Surrogate-model predictions

According to ML-r2SCAN+rVV10, C15 HfMo2 (110) on monoclinic Y2MoO6 (010) (remark: this method failed a lab check: work of separation) has a W_sep of 3.09 J m⁻².

At the ML-r2SCAN+rVV10 level, Cmcm YSi(010) on C2/m As2Te3(001) (remark: this method failed a lab check: work of separation) shows a W_sep of 1.92 J m⁻².

According to ML-r2SCAN+rVV10, tetragonal Hf3Si2 (100) on cubic LaPb3 (100) has a W_sep of 2.29 J m⁻².

At the ML-r2SCAN+rVV10 level, cubic Mo3Ge (100) on orthorhombic GeAsSe (001) (remark: this method failed a lab check: work of separation) shows a W_sep of 2.29 J m⁻².

At the ML-r2SCAN+rVV10 level, tetragonal W2B (001) on hexagonal LaZn5 (10-10) shows a W_sep of 3.53 J m⁻².

According to ML-r2SCAN+rVV10, A15 Nb3Te (111) on L12 Ni3Si (111) has a W_sep of 3.76 J m⁻².

At the ML-r2SCAN+rVV10 level, tetragonal Bi2OS2 (001) on tetragonal LaCuOSe (102) shows a W_sep of 0.73 J m⁻².

At the ML-r2SCAN+rVV10 level, trigonal Co2AlSi2 (01-11) on orthorhombic CoGe2 (111) shows a W_sep of 2.98 J m⁻².

At the ML-r2SCAN+rVV10 level, rhombohedral LaCuO3 (01-12) on tetragonal Pd4Se (100) shows a W_sep of 2.52 J m⁻².

At the ML-r2SCAN+rVV10 level, body-centered tetragonal In (110) on cubic LaPb3 (110) shows a W_sep of 1.24 J m⁻².

At the ML-r2SCAN+rVV10 level, bcc W (110) on cubic PbTe (100) (remark: this method failed a lab check: work of separation) shows a W_sep of 2.09 J m⁻².

At the ML-r2SCAN+rVV10 level, Fm-3m Ca(111) on P63/mmc Hf2S(10-12) shows a W_sep of 1.82 J m⁻².